Estimates for ideal, clean interfaces

estimated r2SCAN+rVV10 run on Ir (110) [Fm3̄m]/GdTaO₄ (001) [P2/c] junction (remark: this method failed a lab check: work of separation) finished: work of separation = 1.83 J/m²